- a-SiSrTiOx (Si:Sr:Ti = 79:14:7): an ML model of a learned potential density 2.6 g/cm3
- a-Si0.53Sr0.43Sc0.04Ox: ML-HSE06 (remark: a learned potential made the glass) predicted band gap Eg including band-tail states 5.4 eV